Machine-learning estimates, not calculations

compound; symmetry; system; theory; remark; result
zinc-blende ZnSe; -; As_i migration, doubly positive; ML-predicted r²SCAN; -; migration barrier 0.7 eV
zircon-type ZrSiO4; -; complex formed by a Ti-for-Si substitution and a Si-site vacancy; estimated HSE; -; binding energy Eb (isolated defects minus complex) for Fermi level in the middle of the gap 0.33 eV
InGaZnO4; P2/m; Li on In's site next to Si on Zn's site, an ordered alloy; ML-estimated HSE; -; binding energy Eb (isolated defects minus complex) for Fermi level in the middle of the gap 1.37 eV
alpha-Al2O3; -; complex formed by a C-for-O substitution and Fe at an interstitial site; ML-HSE; shallow levels aren't counted; transition level (5+/4+) below Ec 7.23 eV
baddeleyite-type HfO2; -; complex formed by an As-for-O substitution and a Si-for-Hf substitution; estimated HSE; shallow levels aren't counted; transition level (+/-) above Ev 2.59 eV
alpha-quartz SiO2; P3221, No. 154; complex formed by a Sn-for-Si substitution and Be at an interstitial site; ML-predicted HSE; shallow levels aren't counted; double donor level (2+/+) above Ev 3.23 eV
SiC; P63mc; In migration by the vacancy mechanism, 4H, on Si's site, paired with a vacancy of Si, charge 0; ML-predicted r²SCAN; -; migration barrier 5.61 eV
tetragonal SrTiO3; -; complex formed by a Mn-for-Ti substitution and Li at an interstitial site; ML-estimated HSE; -; binding energy Eb (isolated defects minus complex) for (Mn_Ti-Li_i)[+] from Mn_Ti[0] + Li_i[+] 0.03 eV